# Output of a DFT surrogate for possibly hypothetical materials (not first-principles results)

Task: estimate the ML-r²SCAN result for Ba4V12Sn3Bi3O36 (No. 162).
Answer: interband ε_2 at 1.5 eV 1.49

Q: What does ML-r²SCAN give for Sr3Pd2Ge4 (No. 12)?
A: The Debye characteristic temperature is 270 K.

Q: What does ML-r²SCAN give for SrTiGe2O7 (P2221)?
A: The maximum harvesting FOM (e_31,f)²/(ε_0ε_r) is 0.70 GPa.

Q: What does ML-r²SCAN give for Ba2CuO2F (No. 166) (at a temperature of 300 K)?
A: The percent 4-phonon contribution to τ⁻¹ of heat-carrying phonons is 18.9.